# Learned estimates of DFT results for real and hypothetical materials (not simulated directly)

We ran ML-DFT (r2SCAN) on LaMgScSn$_2$ [R$\bar{3}$m] and found that its Young's modulus is 89 GPa.